Estimates for ideal, clean interfaces

compound  functional  remark  ideal work of separation [J/m2]
F-43m SiC(110) on Pbcn Rh2O3(001)  ML-r2SCAN+rVV10  -  3.86
Ba₅Nb₄O₁₅(0001) [P-3m1]/Ba₂MgWO₆(111) [Fm-3m] interface  ML-r2SCAN+rVV10  -  1.88
Fm-3m Al(100) on F-43m HfPdSn(100)  ML-r2SCAN+rVV10  this method failed a lab check: work of separation  2.6
ScPO₄(100) [I4₁/amd]/Sm₂O₂Te(101) [I4/mmm] interface  ML-r2SCAN+rVV10  -  0.94
Au(110) [Fm-3m]/LiZn(100) [Fd-3m] interface  ML-r2SCAN+rVV10  -  2.45
AlGaAs₂(112) [P-4m2] [zincblende (110)]/Ag₂O(110) [Pn-3m] interface  ML-r2SCAN+rVV10  -  1.56
Ru(10-10) [P6₃/mmc]/Na(110) [Im-3m] interface  ML-r2SCAN+rVV10  -  1.8
Ta₅Si₃(110) [I4/mcm]/InBi(001) [P4/nmm] interface  ML-r2SCAN+rVV10  -  2.17
La₂Sn₂O₇(100) [Fd-3m]/GaN(11-20) [P6₃mc] interface  ML-r2SCAN+rVV10  -  1.62
Ir(111) on V-ended SrVO3(001) (cubic perovskite structure)  ML-r2SCAN+rVV10  this method has passed no lab check, and failed one on pairs that react  1.76
TaNi₃(100) [Pmmn]/HfO₂(10-1) [P2₁/c] interface  ML-r2SCAN+rVV10  this method failed a lab check: work of separation  2.07
LaAlO₃(10-11) [R-3c]/Ba₃P₂O₈(0001) [R-3m] interface  ML-r2SCAN+rVV10  -  0.93
Ag(110) [Fm-3m]/BaWO₄(101) [I4₁/a] interface  ML-r2SCAN+rVV10  this method failed a lab check: work of separation  0.5
MgH₂(101) [P4₂/mnm]/ZnSiO₃(100) [C2/c] interface  ML-r2SCAN+rVV10  -  1.41
Fm-3m LaH2(111) on Im-3m Nb(110)  ML-r2SCAN+rVV10  -  2.07
Ca(111) deposited on LiTaO₃(11−20)  ML-r2SCAN+rVV10  this method failed a lab check: a work of adhesion's change between two substrates  1.84
NbB(010) [Cmcm]/Zr(0001) [P6₃/mmc] interface  ML-r2SCAN+rVV10  -  4.45
Ce(001) deposited on ZrN(001)  ML-r2SCAN+rVV10  this method has passed no lab check, and failed one on pairs that react  2.47
Al₃Sc(111) deposited on Ta₃N₅(110)  ML-r2SCAN+rVV10  this method failed its lab check  1.74
KLuS₂(10-14) [R-3m]/SrTiO₃(110) [Pm-3m] interface  ML-r2SCAN+rVV10  -  0.75
ZnAs₂(100) [P2₁/c]/TbN(100) [Fm-3m] interface  ML-r2SCAN+rVV10  -  0.8
I4/mcm CoSn2(110) on Fm-3m ZrB12(111)  ML-r2SCAN+rVV10  -  2.88
Cu(111) [Fm-3m]/Ca₃GeO(110) [Imma] interface  ML-r2SCAN+rVV10  this method failed a lab check: work of separation  1.91
CuZn(110) deposited on NiGe(210)  ML-r2SCAN+rVV10  this method has passed no lab check, and failed one on pairs that react  2.4
Sn(100) [I4₁/amd]/PrScO₃(001) [Pnma] interface  ML-r2SCAN+rVV10  this method failed a lab check: work of separation  0.94
Ti(10-11) [P6₃/mmc]/Ga(111) [Cmce] interface  ML-r2SCAN+rVV10  -  3.51
SiTe₂(0001) [P-3m1]/Ga₂O₃(0001) [R-3c] interface  ML-r2SCAN+rVV10  this method failed a lab check: work of separation  0.38
HfIr₃(111) [Pm-3m]/MoO₂(100) [P2₁/c] interface  ML-r2SCAN+rVV10  -  2.77
Tl(0001) on Ta-ended TaN(0001) (tungsten carbide structure)  ML-r2SCAN+rVV10  this method has passed no lab check, and failed one on pairs that react  2.47
C2/m Pt3Si(11-1) on I-4 InPS4(100)  ML-r2SCAN+rVV10  this method failed a lab check: work of separation  1.15
ErMg(111) [Pm-3m]/NbRh₃(100) [Pm-3m] interface  ML-r2SCAN+rVV10  -  4.07
RuO₂(100) [P4₂/mnm]/CuAlS₂(110) [I-42d] interface  ML-r2SCAN+rVV10  this method failed a lab check: work of separation  1.07